Zn6CrTe3MoO8 (#2)
functional: ML-r²SCAN+rVV10
cohesive energy: 4.0 eV per atom

ordered Ta2.5Nb0.5V2Cr9W4 (#121)
functional: ML-DFT (r2SCAN)
elastic tensor component C44: 91 GPa

Po2NiCoO6 (#14)
functional: ML-r²SCAN+U and HSE06
normal-incidence reflectance below the band gap: 0.17

Ir2PdSn (#139)
functional: ML-DFT (r2SCAN)
unscreened intraband plasma energy: 5.4 eV